Estimates for ideal, clean interfaces

Fm-3m CaO(100) on Immm Rb2PtS2(013) | ML-predicted r²SCAN+rVV10 | work of interfacial separation 0.59 J m-2
Fe4N(100) [Pm-3m] covered by LaCu2(10-10) [P6/mmm] | ML-predicted r²SCAN+rVV10 | work of interfacial separation 3.62 J m-2
Zn3Mo2O9(101) [P2_1/m] covered by MoB(001) [I4_1/amd] | ML-predicted r²SCAN+rVV10 (remark: this method failed a lab check: work of separation) | work of interfacial separation 1.13 J m-2
Pm-3m TmIn3(100) on I4/mmm TiGa3(101) | ML-predicted r²SCAN+rVV10 | work of interfacial separation 2.22 J m-2